Surrogate-model predictions

crystal, theory, remark, work of separation [J/m²]
TbTe (100) (Fm-3m)/HfRu (100) (Pm-3m), ML-r²SCAN+rVV10, -, 2.38
P63mc Ru7B3(10-10) on P63mc MgTe(10-10), ML-r²SCAN+rVV10, this method failed a lab check: work of separation, 2.05
NiSb (0001) (P6_3/mmc)/NbAs (103) (I4_1md), ML-r²SCAN+rVV10, -, 2.84
As (0001) (R-3m)/BaTe2 (112) (I4/mcm), ML-r²SCAN+rVV10, this method failed a lab check: work of separation, 0.4